## intermetallic Pd<sub>3</sub>Pb<sub>3</sub>Sc<sub>4</sub> (001) surface (space group P4/m, No. 83)
ML-DFT-r2SCAN results
surface energy: 1.06 J/m2

## P21/c SrNb2O6(010) on F-43m GaSb(100)
ML-r2SCAN+rVV10 with HSE06 band edges results
valence offset (film less substrate): -4.27 eV

## amorphous SiO2/HfO2 with an oxide layer of 50% Eu and 50% Nd
ML-DFT-r2SCAN results
remark: a learned potential made the glass; this method failed a lab check; the HfO2 is largely crystalline
threshold shift: -0.509 V

## amorphous Cu57Pb43 oxynitride with 50% N
ML-DFT-r2SCAN results
remark: a learned potential made the glass
static dielectric constant: 19.2